Throughout this document, values are a machine-learned model's estimates of what the named functional would produce, not calculations or measurements. Some random noise has been added.

The relaxed adhesion energy (work per area to split the interface, minimized over which surface keeps the impurity) obtained with estimated r2SCAN meta-GGA for the Zn(0001)/C49-structured TiSi2(001) stack with 0.17 ML of B between the layers (remark: not checked against measurements) is 1.44 J/m^2.
For Pd on Si's site next to vanadium on Si's site in zinc-blende SiGe (F-43m, an ordered alloy), we find the estimated HSE06 hybrid DFT binding energy (positive if they attract) (between neutral defects) to be 1.4 eV.
With the estimated HSE06 hybrid DFT functional, the E_bind (isolated defects minus complex) for neutral defects for a complex of an iron interstitial defect and palladium on the tungsten site in 2H-WSe2 (P63/mmc, hexagonal) works out to about 2.1 eV.
The estimated HSE06 hybrid DFT pair binding energy for neutral defects (isolated defects minus complex) for a vacancy of O next to interstitial Zn in monoclinic ZrO2 (P21/c) is about 2.1 eV.
Applied to a defect pair of interstitial vanadium and interstitial Ru in h-BN (P6_3/mmc, no. 194), estimated HSE06 hybrid DFT gives the pairing energy (neutral pair from neutral constituents, positive = bound) as 1.5 eV.
Q: What is the estimated HSE06 hybrid DFT binding energy (positive if they attract) (between neutral defects) for the (Cu$_\text{i}$–Cl$_\text{P}$) defect complex in GaP? A: about 0.4 eV.
Method: estimated HSE06 hybrid DFT; property: Eb for neutral defects (positive = bound); structure: N on O's site next to Se on O's site in rutile TiO2 (P42/mnm); value: 0.81 eV.
Within estimated r2SCAN meta-GGA, the interfacial segregation energy for the Er5Si3/Ge(111) heterointerface hosting interstitial Co (remark: an idealized interface) comes to -2.26 eV.
The table lists the estimated HSE06 hybrid DFT pair binding energy (positive if bound) for neutral pair from neutral constituents for a complex of a H interstitial defect and Cd incorporated on the Ge sublattice in quartz-type GeO2 as about 5.3 eV.
